Surrogate-model predictions

hexagonal BaAg$_5$(11$\bar{2}$1)/orthorhombic Nb$_3$B$_4$(001) by ML-r2SCAN+rVV10 → work of separation 2.47 J/m²
Fm-3m Ca(111) on P-3m1 SnSe2(0001) by ML-r2SCAN+rVV10 (remark: this method failed a lab check: work of separation) → work of separation 2.88 J/m²
2H-AgAlO$_2$(10$\bar{1}$0)/cubic InP(110) by ML-r2SCAN+rVV10 → work of separation 0.78 J/m²
Fd-3m MgIn2S4(100) on I4/mmm SrO2(001) by ML-r2SCAN+rVV10 → work of separation 0.32 J/m²
L12 ScRh$_3$(100)/scheelite-type SrZnF$_4$(001) by ML-r2SCAN+rVV10 (remark: this method failed a lab check: work of separation) → work of separation 1.41 J/m²
orthorhombic V$_6$Si$_5$(110)/B2 VTc(110) by ML-r2SCAN+rVV10 → work of separation 5.01 J/m²
hcp Tl(10$\bar{1}$0)/oP$_{10}$-CrB$_4$(101) by ML-r2SCAN+rVV10 → work of separation 1.47 J/m²
Nb₄N₅ (100) [I4/m] on Ag₂BaSnSe₄ (010) [I222] by ML-r2SCAN+rVV10 (remark: this method failed a lab check: work of separation) → work of separation 1.31 J/m²
tetragonal NbP(001)/cubic TiC(100) by ML-r2SCAN+rVV10 → work of separation 3.19 J/m²
F-43m CdSe(111)A on I-42d SiO2(101) by ML-r2SCAN+rVV10 → work of separation 1.33 J/m²
cubic Ba$_3$SnO(110)/antiperovskite Sr$_3$BiN(110) by ML-r2SCAN+rVV10 (remark: this method failed a lab check: work of separation) → work of separation 1.44 J/m²
Tl(0001)/rutile-type SnO$_2$(100) interface by ML-r2SCAN+rVV10 (remark: this method failed a lab check: a work of adhesion's change between two substrates) → work of separation 0.81 J/m²
hexagonal MoTe$_2$(0001)/cubic SrS(100) by ML-r2SCAN+rVV10 → work of separation 0.36 J/m²
orthorhombic PdGe(011)/orthorhombic V$_3$B$_4$(001) by ML-r2SCAN+rVV10 → work of separation 2.96 J/m²
fcc Pt(110)/cubic LaRu$_2$(100) by ML-r2SCAN+rVV10 → work of separation 4.8 J/m²
tetragonal V$_3$B$_2$(110)/trigonal IrGe$_4$(0001) by ML-r2SCAN+rVV10 → work of separation 4.33 J/m²
hexagonal Sr(10$\bar{1}$0)/orthorhombic Cs$_2$P$_3$(111) by ML-r2SCAN+rVV10 (remark: this method failed a lab check: work of separation) → work of separation 0.5 J/m²
hexagonal LiPd(0001)/trigonal MgBe$_2$N$_2$(10$\bar{1}$1) by ML-r2SCAN+rVV10 (remark: this method failed a lab check: work of separation) → work of separation 1.1 J/m²
P6/mmm ThNi2(10-10) on P6322 Ni3N(0001) by ML-r2SCAN+rVV10 → work of separation 3.95 J/m²
P6/mmm YbSi2(10-11) on Pmc21 InGaN2(100) [wurtzite (11-20)] by ML-r2SCAN+rVV10 (remark: this method failed a lab check: work of separation) → work of separation 1.9 J/m²
P-6m2 MoP(0001) on I-42d CdGeAs2(110) by ML-r2SCAN+rVV10 (remark: this method failed a lab check: work of separation) → work of separation 3.32 J/m²
α-V$_2$C(110)/rhombohedral PdCoO$_2$(01$\bar{1}$2) by ML-r2SCAN+rVV10 → work of separation 4.26 J/m²
cubic CoSi(110)/tetragonal CuGaSe$_2$(110) by ML-r2SCAN+rVV10 (remark: this method failed a lab check: work of separation) → work of separation 1.24 J/m²
hexagonal Zr(10$\bar{1}$0)/hexagonal AlN(11$\bar{2}$0) by ML-r2SCAN+rVV10 (remark: this method failed a lab check: work of separation) → work of separation 2.79 J/m²
hexagonal Zr(10$\bar{1}$0)/orthorhombic Ca$_2$Sn(100) by ML-r2SCAN+rVV10 (remark: this method failed a lab check: work of separation) → work of separation 1.92 J/m²
antiperovskite Ti$_3$InN(110)/pyrochlore Ca$_2$Ta$_2$O$_7$(110) by ML-r2SCAN+rVV10 (remark: this method failed a lab check: work of separation) → work of separation 1.64 J/m²
cubic HfB$_{12}$(100)/hexagonal ZrNi$_3$(10$\bar{1}$0) by ML-r2SCAN+rVV10 → work of separation 4.75 J/m²
P63/mmc Pm(0001) on P63/mmc Al5C3N(0001) by ML-r2SCAN+rVV10 (remark: this method failed a lab check: work of separation) → work of separation 1.75 J/m²
Fm-3m ZrO2(110) on P2/c YTaO4(001) by ML-r2SCAN+rVV10 → work of separation 1.74 J/m²
Fm-3m Ni(100) on P42/mnm CrO2(100) by ML-r2SCAN+rVV10 → work of separation 1.89 J/m²
orthorhombic PbBi$_2$S$_4$(001)/cubic ZnSe(100) by ML-r2SCAN+rVV10 → work of separation 0.49 J/m²
orthorhombic Ni$_2$Ge(001)/hexagonal WB$_2$(0001) by ML-r2SCAN+rVV10 → work of separation 4.98 J/m²